All values below are estimates from a machine-learned model of what the named method would give, not calculations or measurements. Some random noise has been added.

The interface segregation energy (referenced to the dopant inside the semiconductor, negative if the best interface site attracts it) that ML-predicted r²SCAN assigns to interstitial C at the plane of contact between IrSn (relaxed from COD 1522618) and Ge(100) (remark: an idealized interface) is about -2.2 eV.
For a substitutional Mg atom placed at the NiGe-on-Si(100) interface (remark: an idealized interface), the segregation energy (negative when the best interface site is more stable than a site inside the semiconductor) expected from ML-predicted r²SCAN is -3.51 eV.
Property: interface segregation energy; system: the Mn interstitial at the boundary between Si(110) and a film of HfGe<sub>2</sub> (remark: an idealized interface); ML-predicted r²SCAN value: -2.1 eV.
Next is Al on a host lattice site at the interface that Ge(100) forms with Ru (remark: an idealized interface), where ML-predicted r²SCAN puts the interface segregation energy at -1.2 eV.
For reference, the ML-predicted r²SCAN interfacial dopant segregation energy for the F_i defect at the buried interface of LaSi (FeB type)-covered SiGe(100) (remark: an idealized interface) is -2.63 eV.
